Task: estimate the ML-r2SCAN result for Pd3Ni4Al3Nb4Sc2 (Cmm2).
Answer: shear modulus 65 GPa

Q: What does ML-r²SCAN+rVV10 give for Ni8Tl3NaS8 (P4/m)?
A: The shear modulus is 23.6 GPa.

Q: What does ML-r2SCAN give for LaCaBa2LiSi2N6 (Cc)?
A: The shear modulus is 40.5 GPa.

Task: estimate the ML-r2SCAN result for NaDyMo2O8 (I-4).
Answer: shear modulus 40.4 GPa